Surrogate-model predictions for possibly hypothetical materials

ML-DFT-r2SCAN gives the interface between Pt3Si and c-BN (001) an interface energy of 3.88 J/m².
ML-HSE06 with spin–orbit coupling predicts that the interface of In0.1875Al0.125Ga0.6875As with GaAs0.3125Sb0.6875 (substrate: GaSb(001)) (remark: this method failed a lab check) has a hole barrier from the first layer into the second of -0.29 eV.
ML-r2SCAN+U and HSE06 predicts that Rb3SbO3 (space group Cmc21) has an electronic permittivity of 2.96.
ML-DFT-r2SCAN predicts that Hf3ZrN3 (space group I-43m) has an estimated band gap of 0.00 eV.